Crystal, Functional, Remark, Electron barrier [eV]
rutile-type IrO2(110)/cubic SrTiO3(100) interface, ML-r²SCAN+rVV10 with HSE06 band edges, this method failed a lab check, 1.2